Estimates, from a fitted model

# ML-estimated volume per atom [Å^3]; ML-estimated thermal conductivity λ [W/(cm K)]
AgIn2Se2.7S0.3Br = 27.9 0.0056
Li2SrMo2O8 = 14.25 0.0195
ScCs8Ag3F6 = 32.3 0.0052
BaCu2Ga = 22.7 0.232
Sr2LaTaO6 = 14.90 0.0185
EuMn2Bi2S4F4 = 19.17 0.0118
LiCa6AgH6N4 = 13.16 0.0276
Y2Si17 = 18.17 0.185
Eu2Re6O11 = 12.18 0.0421
CdC2P4H8S2Cl2 = 15.66 0.0124
P-1 MnH2C10S4Br12 = 22.8 0.0147
CuB2As2H6O12 = 9.72 0.0312
CuBi6I4S8 = 27.9 0.0060
K2EuPWS8 = 25.5 0.0098
Tl2TeP2W2O14 = 14.87 0.0128
BeCl6F4Lu12O14 = 14.78 0.0288